Machine-learning estimates, not calculations

When a vacant Al site and Te substituting for O side by side in α-Al2O3 is calculated with ML-HSE06, the pair binding energy at total charge -2 is 3.22 eV.
When the Ge_In-Ta_In complex in zinc-blende InP is calculated with ML-estimated HSE06, the charge-conserving binding energy for Ge_In(+1) + Ta_In(+1) → Ge_In–Ta_In(+2) is -0.26 eV.
When Fe_Ga–V_Ga pair [-2] in wurtzite GaN is calculated with surrogate r2SCAN, the long-range migration barrier is 2.47 eV.
When a nearest-neighbor pair of substitutional Mn on the Al sublattice and Mg in place of one Al atom in wurtzite AlN is calculated with ML-predicted HSE06 (remark: shallow levels aren't counted), the 0/-1 thermodynamic level (from VBM) is 1.84 eV.
When substitutional As on the N site next to the Al_Si substitutional defect in β-Si3N4 is calculated with surrogate HSE06, the binding energy (positive if they attract) (Al_Si(0) + As_N(+2) → Al_Si–As_N(+2)) is 1.65 eV.
We ran ML-r2SCAN on the S_C-V_C pair [+2] in SiC (3C) and found that its migration energy is 5.09 eV.
When a N_i interstitial beside substitutional P on the Hf sublattice in monoclinic HfO2 is calculated with estimated HSE06 (remark: shallow levels aren't counted), the charge transition level (+2/0) below the conduction band minimum is 3.39 eV.
When one Si atom in place of a host La atom paired with the Ga_O substitutional defect at nearest-neighbour distance in hexagonal La2O3 in P-3m1 is calculated with ML-HSE06, the pair binding energy at total charge 0 is 1.85 eV.